Machine-learning estimates, not calculations

## P4/mmm CoPt(101) on P42/mnm SnO2(110)
ML-predicted r2SCAN+rVV10 results
remark: this method failed a lab check: work of separation
work of separation: 1.09 J/m²

## Pa-3 palladium diarsenide (110)/F-43m titanium nickel tin (100) junction
ML-predicted r2SCAN+rVV10 results
remark: this method failed a lab check: work of separation
work of separation: 2.25 J/m²

## R-3m antimony telluride (0001)/P312 SrGeTeO<sub>6</sub>(11-22) junction
ML-predicted r2SCAN+rVV10 results
work of separation: 0.36 J/m²

## Pm-3m CoGa(110)/P-4m2 Si<sub>3</sub>Ge(112) [diamond structure (110)] junction
ML-predicted r2SCAN+rVV10 results
remark: this method failed a lab check: work of separation
work of separation: 2.55 J/m²

## Ibam SiSe2(110) on Fm-3m LiF(100)
ML-predicted r2SCAN+rVV10 results
work of separation: 0.18 J/m²

## Cmcm NiB(110) on P63/mmc PtSb(10-10)
ML-predicted r2SCAN+rVV10 results
work of separation: 1.82 J/m²

## tetragonal zirconia-structured zirconia(101) covered by platinum(111)
ML-predicted r2SCAN+rVV10 results
remark: this method failed a lab check: a work of adhesion's change between two substrates
work of separation: 1.29 J/m²

## Fm-3m lanthanum monosulfide (100)/P-3m1 magnesium antimonide (0001) junction
ML-predicted r2SCAN+rVV10 results
remark: this method failed a lab check: work of separation
work of separation: 1.1 J/m²

## P-6m2 tungsten carbide (11-20)/P6<sub>3</sub>/mmc silver cobalt oxide (0001) junction
ML-predicted r2SCAN+rVV10 results
remark: this method failed a lab check: work of separation
work of separation: 2.71 J/m²

## Fd-3m magnesium aluminate (100)/Cmc2<sub>1</sub> Rb<sub>2</sub>Se<sub>3</sub>(010) junction
ML-predicted r2SCAN+rVV10 results
work of separation: 0.71 J/m²

## I4/mmm Mn<sub>2</sub>Au(001)/Pm-3m YPd<sub>3</sub>(110) junction
ML-predicted r2SCAN+rVV10 results
work of separation: 3.3 J/m²

## Fm-3m strontium oxide (100)/Fm-3m lithium iodide (100) junction
ML-predicted r2SCAN+rVV10 results
work of separation: 0.51 J/m²

## R3m MoS2(0001) on R-3m RbSmSe2(0001)
ML-predicted r2SCAN+rVV10 results
work of separation: 0.3 J/m²

## P6<sub>3</sub>/mmc ruthenium(10-11)/P6/mmm SrPd<sub>5</sub>(11-21) junction
ML-predicted r2SCAN+rVV10 results
work of separation: 3.62 J/m²

## Fm-3m Ni(110) on Pm-3m BaSnO3(100)
ML-predicted r2SCAN+rVV10 results
remark: this method failed a lab check: work of separation
work of separation: 2.11 J/m²

## P-3m1 SrZn2As2(10-11) on P4/nmm BiOI(001)
ML-predicted r2SCAN+rVV10 results
work of separation: 0.37 J/m²

## Fm-3m lanthanum monoselenide (100)/Fm-3m zirconia(111) junction
ML-predicted r2SCAN+rVV10 results
remark: this method failed a lab check: work of separation
work of separation: 1.01 J/m²

## Im-3m Ta(100) on Fd-3m LaPt2(111)
ML-predicted r2SCAN+rVV10 results
work of separation: 3.33 J/m²

## P63/mmc Hf2S(0001) on P63/mmc TlInS2(0001)
ML-predicted r2SCAN+rVV10 results
remark: this method failed a lab check: work of separation
work of separation: 0.83 J/m²

## P4/mmm MnIr(101)/P-31m ditantalum nitride (0001) junction
ML-predicted r2SCAN+rVV10 results
work of separation: 5.3 J/m²

## Fd-3m LaPt<sub>2</sub>(111)/R-3m antimony telluride (0001) junction
ML-predicted r2SCAN+rVV10 results
remark: this method failed a lab check: work of separation
work of separation: 1.55 J/m²

## P6<sub>4</sub>22 tantalum disilicide (0001)/R-3m Ti<sub>5</sub>Al<sub>2</sub>C<sub>3</sub>(0001) junction
ML-predicted r2SCAN+rVV10 results
work of separation: 4.77 J/m²

## Pm-3m HoRh(110)/Pm-3m TmIn<sub>3</sub>(100) junction
ML-predicted r2SCAN+rVV10 results
work of separation: 2.42 J/m²

## F-43m boron phosphide (110)/F-43m gallium phosphide (110) junction
ML-predicted r2SCAN+rVV10 results
work of separation: 1.68 J/m²

## Pm-3m LaMg(110)/F-43m zinc sulfide (110) junction
ML-predicted r2SCAN+rVV10 results
remark: this method failed a lab check: work of separation
work of separation: 1.78 J/m²

## Imm2 copper germanium telluride (010)/P6<sub>3</sub>mc zinc sulfide (10-10) [4H polytype] junction
ML-predicted r2SCAN+rVV10 results
remark: this method failed a lab check: work of separation
work of separation: 0.44 J/m²

## Fe(110) on B-ended MgB2(0001) (aluminium diboride structure)
ML-predicted r2SCAN+rVV10 results
remark: this method has passed no lab check, and failed one on pairs that react
work of separation: 5.51 J/m²

## R-3m molybdenum diboride (10-14)/P6<sub>3</sub>mc magnesium telluride (10-10) junction
ML-predicted r2SCAN+rVV10 results
remark: this method failed a lab check: work of separation
work of separation: 1.26 J/m²

## rhenium trioxide (110) covered by hafnium(0001)
ML-predicted r2SCAN+rVV10 results
remark: this method has passed no lab check, and failed one on pairs that react
work of separation: 4.28 J/m²

## P-6m2 molybdenum phosphide (0001)/Pm-3m yttrium hexaboride (110) junction
ML-predicted r2SCAN+rVV10 results
work of separation: 4.45 J/m²

## I4/mmm indium(001)/P6<sub>3</sub>/mmc BaAgP(0001) junction
ML-predicted r2SCAN+rVV10 results
remark: this method failed a lab check: work of separation
work of separation: 0.93 J/m²

## Immm K2PtS2(011) on Fm-3m KF(100)
ML-predicted r2SCAN+rVV10 results
work of separation: 0.27 J/m²